SrMg2F6 (space group Pnma), temperature: 300; ML-r2SCAN; mean lattice thermal conductivity with one isotope of each element at 300 K by the Boltzmann equation in r2SCAN: 4.2 W/(m K)
Ge1 S2 Sn1 (space group No. 26), for T = 300 K; ML-r2SCAN+rVV10; isotopically pure lattice thermal conductivity: 2.62 W/(m K)
Ge4 O9 Ra1 (space group No. 188), for T = 300 K; ML-r2SCAN; isotopically pure lattice thermal conductivity: 3.4 W/(m K)
Cu2MnSnTe2Se2 (space group C2), at 300 K; ML-r2SCAN+rVV10; isotopically pure lattice thermal conductivity: 4.6 W/(m K)
Tl2Zn(SeO4)2·2H2O (space group P-1), at 300 K; ML-r2SCAN; isotopically pure lattice thermal conductivity: 0.79 W/(m K)
Cr1 Ge2 La6 S14 (space group No. 10), for T = 300 K; ML-r2SCAN+rVV10; isotopically pure lattice thermal conductivity: 1.50 W/(m K)
Hg1 Se4 Zn3 (space group No. 215); ML-r2SCAN; mean lattice thermal conductivity with one isotope of each element at 300 K by the Boltzmann equation in r2SCAN: 3.05 W/(m K)
Ca1 K1 Na1 S4 Si1 (space group No. 24); ML-r2SCAN; mean lattice thermal conductivity with one isotope of each element at 300 K by the Boltzmann equation in r2SCAN: 1.43 W/(m K)
Ba2 N2 Zn1 (space group No. 139), for T = 300 K; ML-r2SCAN; isotopically pure lattice thermal conductivity: 2.84 W/(m K)
PtSeS (space group C2/m), at 300 K; ML-r2SCAN+rVV10; isotopically pure lattice thermal conductivity: 54 W/(m K)
Zn5Te4S (space group Imm2); ML-r2SCAN; mean lattice thermal conductivity with one isotope of each element at 300 K by the Boltzmann equation in r2SCAN: 9.5 W/(m K)
Ca3 Co1 Nd1 O6 (space group No. 167), for T = 300 K; ML-r2SCAN+U; isotopically pure lattice thermal conductivity: 4.0 W/(m K)
Bi3AsTe3Se3 (space group P1), temperature: 300; ML-r2SCAN+rVV10; mean lattice thermal conductivity with one isotope of each element at 300 K by the Boltzmann equation in r2SCAN: 0.93 W/(m K)
Li2 Se3 Sn1 (space group No. 12), temperature: 300; ML-r2SCAN+rVV10; mean lattice thermal conductivity with one isotope of each element at 300 K by the Boltzmann equation in r2SCAN: 1.57 W/(m K)
Cs1 Rb1 Te3 Ti1 (space group No. 65); ML-r2SCAN+rVV10; mean lattice thermal conductivity with one isotope of each element at 300 K by the Boltzmann equation in r2SCAN: 0.49 W/(m K)
Al6 Cu2 Na2 Ni1 O13 (space group No. 2), for T = 300 K; ML-r2SCAN; isotopically pure lattice thermal conductivity: 7.6 W/(m K)
IrP2 (space group Pbca), at 300 K; ML-r2SCAN; isotopically pure lattice thermal conductivity: 49 W/(m K)
Al6 Ba4 O12 S1 (space group No. 217), for T = 300 K; ML-r2SCAN; isotopically pure lattice thermal conductivity: 1.90 W/(m K)
Li5NI2 (space group R-3m), at 300 K; ML-r2SCAN; isotopically pure lattice thermal conductivity: 1.73 W/(m K)
Ra8Na7LiN8 (space group P21/c); ML-r2SCAN; mean lattice thermal conductivity with one isotope of each element at 300 K by the Boltzmann equation in r2SCAN: 0.81 W/(m K)
hexagonal K$_{2}$MnF$_{6}$, temperature: 300; ML-r2SCAN; mean lattice thermal conductivity with one isotope of each element at 300 K by the Boltzmann equation in r2SCAN: 0.83 W/(m K)
Br1 Ca2 I1 O4 Si1 Sn1 (space group No. 2), for T = 300 K; ML-r2SCAN; isotopically pure lattice thermal conductivity: 1.22 W/(m K)
C$_{10}$H$_{6}$CdN$_{10}$O$_{6}$ (space group No. 15); ML-r2SCAN; mean lattice thermal conductivity with one isotope of each element at 300 K by the Boltzmann equation in r2SCAN: 1.27 W/(m K)
Cl6 K1 Np1 V1 (space group No. 163), for T = 300 K; ML-r2SCAN+U+rVV10; isotopically pure lattice thermal conductivity: 1.24 W/(m K)